crystal & functional & remark & ideal work of separation [J/m^2] \\
\hline
P4$_2$/mnm Bi$_2$MgO$_6$(101) on R$\bar{3}$m KLuS$_2$(0001) & ML-r2SCAN+rVV10 & this method failed a lab check & 1.11 \\
Pm$\bar{3}$m ScPd$_3$(111) on Fm$\bar{3}$m SrS(100) & ML-r2SCAN+rVV10 & this method failed a lab check & 1.14 \\
R$\bar{3}$m Ti$_5$Al$_2$C$_3$(0001) on P$\bar{3}$m1 BaMg$_2$Bi$_2$(10$\bar{1}$1) & ML-r2SCAN+rVV10 & this method failed a lab check & 1.77 \\
Fm$\bar{3}$m LiF(100) on P6$_3$/mmc Ti$_3$AlC$_2$(0001) & ML-r2SCAN+rVV10 & this method failed a lab check & 0.92 \\
P6$_3$/mmc Ti$_2$AlN(0001) on Fd$\bar{3}$m ZnRh$_2$O$_4$(100) & ML-r2SCAN+rVV10 & this method failed a lab check & 6.55 \\
Fdd2 Sr3P4(110) on Pm-3m SrTiO3(100) & ML-r2SCAN+rVV10 & this method failed a lab check & 1.11 \\
F$\bar{4}$3m TiCoSb(110) on Pna2$_1$ BiInO$_3$(010) & ML-r2SCAN+rVV10 & this method failed a lab check & 2.63 \\
P4/mmm MnAl(201) on Pna2$_1$ BiInO$_3$(100) & ML-r2SCAN+rVV10 & this method failed a lab check & 2.19 \\
I41/amd LuVO4(100) on Fm-3m TaN(100) & ML-r2SCAN+rVV10 & this method failed a lab check & 1.74 \\
P6/mmm SrAg5(10-10) on Fd-3m C(100) & ML-r2SCAN+rVV10 & this method failed a lab check & 2.30 \\
Pnma PbCl$_2$(100) on Cmcm CrB(010), fit 3 & ML-r2SCAN+rVV10 & this method failed a lab check & 1.60 \\
F$\bar{4}$3m ZnSe(110) on C2/c SnNb$_2$O$_6$(100) & ML-r2SCAN+rVV10 & this method failed a lab check & 0.30 \\